Estimates for ideal, clean interfaces

According to estimated r2SCAN+rVV10, tetragonal SnO2(110)/orthorhombic Sr2Ta2O7(010) has a separation work of 0.61 J/m². According to estimated r2SCAN+rVV10, monoclinic MoO2(100)/hexagonal MoP(0001) has a separation work of 3.12 J/m².